Pbcn AlTaO4(010) on I-42d CuBSe2(101) | ML-r2SCAN+rVV10 (remark: this method failed a lab check) | work of separation W_sep 0.75 J/m²
LiBr (110)/monoclinic Ga2O3 (100) junction | ML-r2SCAN+rVV10 (remark: this method failed a lab check) | work of separation W_sep 0.41 J/m²
CaCl2 (100)/SrH2 (011) junction | ML-r2SCAN+rVV10 (remark: this method failed a lab check) | work of separation W_sep 0.80 J/m²
ZrSe3 (001)/YCu5 (0001) junction, fit 3 | ML-r2SCAN+rVV10 (remark: this method failed a lab check) | work of separation W_sep 1.84 J/m²
P31c Ge3N4(10-10) on R-3m SrCN2(01-12) | ML-r2SCAN+rVV10 (remark: this method failed a lab check) | work of separation W_sep 1.49 J/m²
F-43m BAs(110) on Pnnm PtO2(110) | ML-r2SCAN+rVV10 (remark: this method failed a lab check) | work of separation W_sep 2.76 J/m²
Au (111)/Cu (110) junction | ML-r2SCAN+rVV10 (remark: this method failed a lab check) | work of separation W_sep 2.86 J/m²
Zr (0001)/rhombohedral Al2O3 (0001) junction | ML-r2SCAN+rVV10 (remark: this method failed a lab check) | work of separation W_sep 2.10 J/m²
AuSn (10-10)/ZnSnSb2 (101) junction | ML-r2SCAN+rVV10 (remark: this method failed a lab check) | work of separation W_sep 0.95 J/m²
ZnCl2 (010)/Cu3VS4 (110) junction | ML-r2SCAN+rVV10 (remark: this method failed a lab check) | work of separation W_sep 0.70 J/m²
RbF (100)/CuInS2 (110) junction | ML-r2SCAN+rVV10 (remark: this method failed a lab check) | work of separation W_sep 0.40 J/m²
Ru5Si3 (010)/GaSb (110) junction, fit 2 | ML-r2SCAN+rVV10 (remark: this method failed a lab check) | work of separation W_sep 2.34 J/m²
CuAl (10-1)/IrGe (001) junction | ML-r2SCAN+rVV10 (remark: this method failed a lab check) | work of separation W_sep 2.88 J/m²
CaZrO3 (100)/Cu (110) junction, fit 4 | ML-r2SCAN+rVV10 (remark: this method failed a lab check) | work of separation W_sep 1.42 J/m²
Pnma ZrPtGe(001) on Fm-3m Cu(110), fit 4 | ML-r2SCAN+rVV10 (remark: this method failed a lab check) | work of separation W_sep 3.18 J/m²
t-ZrO2 (001)/CuAlS2 (110) junction | ML-r2SCAN+rVV10 (remark: this method failed a lab check) | work of separation W_sep 1.29 J/m²
Ti2AlN (0001)/GdScO3 (100) junction | ML-r2SCAN+rVV10 (remark: this method failed a lab check) | work of separation W_sep 2.53 J/m²
ThOTe (001)/Ag3Sn (100) junction, fit 2 | ML-r2SCAN+rVV10 (remark: this method failed a lab check) | work of separation W_sep 0.56 J/m²
Ir (100)/SrTiO3 (110) junction, fit 4 | ML-r2SCAN+rVV10 (remark: this method failed a lab check) | work of separation W_sep 1.71 J/m²
KI (100)/Ir (111) junction | ML-r2SCAN+rVV10 (remark: this method failed a lab check) | work of separation W_sep 0.76 J/m²
I4/mcm Hf2Ge(112) on I4/mmm XeF2(110) | ML-r2SCAN+rVV10 (remark: this method failed a lab check) | work of separation W_sep 5.05 J/m²
NiSi (001)/BaAgP (10-10) junction | ML-r2SCAN+rVV10 (remark: this method failed a lab check) | work of separation W_sep 1.49 J/m²
Sr3SiO (010)/Cu2ZnSiTe4 (001) junction | ML-r2SCAN+rVV10 (remark: this method failed a lab check) | work of separation W_sep 1.22 J/m²
Sr3As4 (110)/monoclinic Ga2O3 (100) junction | ML-r2SCAN+rVV10 (remark: this method failed a lab check) | work of separation W_sep 0.67 J/m²
Sb (01-15)/Cu2CdSiTe4 (001) junction | ML-r2SCAN+rVV10 (remark: this method failed a lab check) | work of separation W_sep 0.45 J/m²
BaPd (010)/Ge (110) junction | ML-r2SCAN+rVV10 (remark: this method failed a lab check) | work of separation W_sep 1.46 J/m²
Pnma LaAsTe(001) on Fm-3m SrS(100) | ML-r2SCAN+rVV10 (remark: this method failed a lab check) | work of separation W_sep 0.66 J/m²
NbIr3 (111)/Si3Ge (112) [diamond structure (110)] junction | ML-r2SCAN+rVV10 (remark: this method failed a lab check) | work of separation W_sep 4.23 J/m²
Fm-3m LiCl(100) on Cmc21 Bi2GeO5(110) | ML-r2SCAN+rVV10 (remark: this method failed a lab check) | work of separation W_sep 0.47 J/m²
ZrPtGe (001)/Ti3InN (100) junction | ML-r2SCAN+rVV10 (remark: this method failed a lab check) | work of separation W_sep 3.51 J/m²
AgCl (100)/B6As (01-12) junction | ML-r2SCAN+rVV10 (remark: this method failed a lab check) | work of separation W_sep 1.75 J/m²
BaTe3 (001)/cubic La2O3 (110) junction | ML-r2SCAN+rVV10 (remark: this method failed a lab check) | work of separation W_sep 0.50 J/m²